Values estimated by a neural network for materials that may not exist (not calculations):

| formula | space group | system | method | remark | result |
|---|---|---|---|---|---|
| SrTb2Nb2O9 | Cmc2_1 | point defect V_Nb | ML-r²SCAN with HSE06 band edges | further charges may be stable; 4f levels left out | ε(+/0) − Ev 1.1 eV |
| Rb3In2V3O12 | C2/c | (010) surface plane | ML-r²SCAN | - | surface energy γ 0.6 J/m2 |
| SbTe2 | C2/m | (11-5) surface plane | ML-r²SCAN+rVV10 | - | surface energy γ 0.3 J/m2 |
| glassy silicon aluminum scandium titanium oxide (Al/(Si+Al+Sc+Ti) = 0.35, Sc/(Si+Al+Sc+Ti) = 0.09, Ti/(Si+Al+Sc+Ti) = 0.07) | - | - | ML-r²SCAN | a learned potential made the glass | energy of formation (E_form) -3.1 eV/atom |